# Learned estimates of DFT results for real and hypothetical materials (not first-principles results)

Compound & Symmetry & System & Theory & Energy cost of swapping two nearby atoms [eV] \\
\hline
barium strontium tungsten oxide (Ba$_{2}$SrWO$_{6}$) & Fm$\bar{3}$m & Sr_W + W_Sr antisite pair, charge: 0 & ML-r2SCAN+U & 4.84 \\